Estimated by a model fitted to DFT

{"compound": "P63/mmc Co(0001) on Cmcm TiSi2(010)", "method": "surrogate r²SCAN+rVV10", "ideal work of separation (W_sep) [J/m^2]": 4.52}
{"compound": "Pmmn TaNi3(001) on Cc Ga2Se3(010)", "method": "surrogate r²SCAN+rVV10", "remark": "this method failed a lab check: work of separation", "ideal work of separation (W_sep) [J/m^2]": 1.86}
{"compound": "GaPO4(0001) with a SmRh(110) overlayer", "method": "surrogate r²SCAN+rVV10", "remark": "this method failed a lab check: work of separation", "ideal work of separation (W_sep) [J/m^2]": 2.82}
{"compound": "Ir3Si4(100) with a LuMg(100) overlayer", "method": "surrogate r²SCAN+rVV10", "ideal work of separation (W_sep) [J/m^2]": 4.18}
{"compound": "YAlO3(001) with a Rb2S(110) overlayer", "method": "surrogate r²SCAN+rVV10", "ideal work of separation (W_sep) [J/m^2]": 0.78}
{"compound": "Ba2PbO4(110) with an AgAlTe2(110) overlayer", "method": "surrogate r²SCAN+rVV10", "ideal work of separation (W_sep) [J/m^2]": 1.19}
{"compound": "4H SiC(0001)B with a VH2(111) overlayer", "method": "surrogate r²SCAN+rVV10", "remark": "this method failed a lab check: work of separation", "ideal work of separation (W_sep) [J/m^2]": 3.53}
{"compound": "Pnnm RuP2(010) on R-3c InF3(01-12)", "method": "surrogate r²SCAN+rVV10", "ideal work of separation (W_sep) [J/m^2]": 1.16}
{"compound": "Pd3Te2(021) with a V3Ge(111) overlayer", "method": "surrogate r²SCAN+rVV10", "ideal work of separation (W_sep) [J/m^2]": 3.57}
{"compound": "BiTi8O7(010) with an Ir(111) overlayer", "method": "surrogate r²SCAN+rVV10", "ideal work of separation (W_sep) [J/m^2]": 3.54}
{"compound": "ThNiSn(110) with a Nb4N5(001) overlayer", "method": "surrogate r²SCAN+rVV10", "remark": "this method failed a lab check: work of separation", "ideal work of separation (W_sep) [J/m^2]": 2.1}
{"compound": "Os(0001) in contact with Sn-terminated Ti2SnC(0001) (211 MAX structure)", "method": "surrogate r²SCAN+rVV10", "remark": "this method has passed no lab check, and failed one on pairs that react", "separation work [J/m^2]": 3.67}
{"compound": "P63/mmc Ru(10-11) on C2/c Pd5B2(201)", "method": "surrogate r²SCAN+rVV10", "ideal work of separation (W_sep) [J/m^2]": 4.09}
{"compound": "P63/mmc BaAgSb(10-10) on Pnma Sb2Se3(100)", "method": "surrogate r²SCAN+rVV10", "ideal work of separation (W_sep) [J/m^2]": 0.69}
{"compound": "Ti(10-10) with a CaAg(001) overlayer", "method": "surrogate r²SCAN+rVV10", "ideal work of separation (W_sep) [J/m^2]": 2.16}
{"compound": "NbIr3(100) with a PtGe2(010) overlayer", "method": "surrogate r²SCAN+rVV10", "ideal work of separation (W_sep) [J/m^2]": 3.63}